Estimates from a network trained on simulations (not simulated directly)

When VPdAlC2 (P2/m) is calculated with ML-r²SCAN, the lead of parallel spins over the best other order is -3 meV per magnetic atom.
We ran ML-r²SCAN+U on triclinic Mn₂O₃(VO₄) (P1) and found that its lead of parallel spins over the best other order is -6 meV per magnetic atom.